Surrogate-model predictions for materials that may not exist (not first-principles results):

monoclinic Ta$_{9}$Ti$_{3}$Al$_{2}$SiIr$_{3}$ (Cm) was studied in ML-DFT-r2SCAN, where its dip reflectance equals 52 %.
Within ML-DFT-r2SCAN, orthorhombic Ni$_{5}$Ca (Cmmm) is found to have an imaginary part of the dielectric constant due to interband transitions at 0.5 eV of 75.